ML estimates for materials that may not exist.

ML-HSE predicts that amorphous Si54Ta26Sc20 oxide (remark: a learned potential made the glass) has a predicted band gap including tail states of 5.20 eV.
ML-r2SCAN+rVV10 gives K2Hf2S5 in C2/m a r2SCAN-BTE orientationally averaged lattice thermal conductivity at 300 K in the isotopically pure limit of 1.60 W/m·K.
ML-HSE predicts that Bi8Al2CrSi9O36 in Pm has a predicted bandgap energy of 2.54 eV.
ML-HSE gives the point defect In_{Ge} in orthorhombic Ru2Ge3 (remark: further charges may be stable) an E(0/−) - E_VBM of 0.00 eV.
ML-r²SCAN predicts that amorphous As68Al32 oxynitride with 10% N (remark: a learned potential made the glass) has a ΔE_form of -2.11 eV/atom.
ML-r2SCAN with HSE06 band edges predicts that the point defect Va_{Rb} in Rb3TaO4 in I-42m (remark: further charges may be stable) has an E(+/0) - E_VBM of 0.48 eV.
ML-r²SCAN predicts that non-crystalline Al0.57Lu0.23Ca0.2OxNy (N/(N+O) = 0.17) (remark: a learned potential made the glass) has a static k value of 11.4.
ML-PBEsol+SOC predicts that rock-salt TbAs has a bulk resistivity at room temperature of 26.5 μΩ-cm.
ML-r²SCAN gives MgBeCrWS4 in P21/m a predicted bandgap energy of 0.19 eV.
ML-r²SCAN predicts that Mg8In3 in C2/m has a Drude plasma frequency of 6.70 eV.
ML-r2SCAN+rVV10 gives La2RuC in Immm a Drude plasma frequency of 3.76 eV.
ML-HSE gives Cs4AsH in C2/c a predicted bandgap energy of 0.97 eV.
ML-r²SCAN predicts that the Co3Ru/a-ZrO2 interface (remark: a learned potential made the glass; this method failed a lab check) has an effective gate work function φm,eff of 4.43 eV.
ML-r²SCAN gives ordered Sr0.5Ca0.5In2O4 in R3m a CBM effective mass of 0.28 mₑ.
ML-r²SCAN gives KGd2ONI2 in Cmme (at 300 K) a lattice thermal conductivity without isotope scattering of 1.79 W/m·K.
ML-r²SCAN predicts that ZnO (10-10) with a CoSi2 overlayer has an energy per unit interface area of 0.44 J/m2.